Surrogate-model predictions

crystal & method & remark & ideal work of separation [J m⁻²] \\
\hline
Ni$_{3}$Sn$_{4}$(001) covered by ErMg(100) & ML-r2SCAN+rVV10 & - & 2.78 \\
R-3m Pt3Te4(0001) on I41/amd Mg2NF(001) & ML-r2SCAN+rVV10 & this method failed a lab check: work of separation & 0.49 \\
Fm-3m Au(111) on P-6m2 ZrTe(10-11) & ML-r2SCAN+rVV10 & - & 2.37 \\
YGe$_{3}$(010) covered by Ta$_{4}$AlC$_{3}$(0001) & ML-r2SCAN+rVV10 & - & 4.4 \\
P4/mmm MnAl(001) on P63/mmc Co(0001) & ML-r2SCAN+rVV10 & - & 4.41 \\
P63/m Nb3S4(10-10) on Fm-3m Co2MnSi(110) & ML-r2SCAN+rVV10 & - & 1.89 \\
ScPt(111) covered by titanium disilicide (001) (Fddd) & ML-r2SCAN+rVV10 & - & 3.34 \\
Pd$_{3}$S(110) covered by MgAg(100) & ML-r2SCAN+rVV10 & - & 3.16 \\
PdCoO$_{2}$(01$\bar{1}$5) covered by actinium dihydride (111) & ML-r2SCAN+rVV10 & - & 3.13 \\
cubic carbon(110) covered by NiSi$_{3}$P$_{4}$(100) & ML-r2SCAN+rVV10 & - & 2.9 \\
KErTe$_{2}$(11$\bar{2}$0) covered by lithium selenide (111) & ML-r2SCAN+rVV10 & - & 0.39 \\
F-43m ZnTe(100) on P212121 BeO2H2(011) & ML-r2SCAN+rVV10 & - & 0.55 \\
barium iodide (100) covered by Nb$_{3}$Pt(110) & ML-r2SCAN+rVV10 & this method failed a lab check: work of separation & 0.94 \\
Ag$_{5}$SbS$_{4}$(110) covered by antimony telluride (0001) & ML-r2SCAN+rVV10 & - & 0.3 \\
YAg(100) covered by holmium(0001) & ML-r2SCAN+rVV10 & - & 2.54 \\
monoclinic molybdenum dioxide (010) covered by erbium(0001) & ML-r2SCAN+rVV10 & - & 3.87 \\
yttrium fluoride (101) covered by bismuth(01$\bar{1}$5) & ML-r2SCAN+rVV10 & this method failed a lab check: work of separation & 0.23 \\
Pnma Co2Si(001) on P42/nmc HfO2(001) & ML-r2SCAN+rVV10 & this method failed a lab check: work of separation & 1.33 \\
Zr$_{3}$AlN(001) covered by HoMg(110) & ML-r2SCAN+rVV10 & - & 2.43 \\
palladium(001)/rock salt-type niobium carbide (110) interface & ML-r2SCAN+rVV10 & this method has passed no lab check, and failed one on pairs that react & 4.11 \\
P63/mmc Ho(10-11) on P63/mmc Li3P(0001) & ML-r2SCAN+rVV10 & this method failed a lab check: work of separation & 1.16 \\
Fm-3m Pt(111) on Fm-3m Li3Sb(111) & ML-r2SCAN+rVV10 & this method failed a lab check: work of separation & 1.88 \\
aluminum(111)/rhombohedral perovskite-type lanthanum aluminate (10$\bar{1}$0) interface & ML-r2SCAN+rVV10 & this method failed a lab check: a work of adhesion's change between two substrates & 1.05 \\
BaAu$_{2}$P$_{4}$(001) covered by silicon(111) & ML-r2SCAN+rVV10 & - & 2.12 \\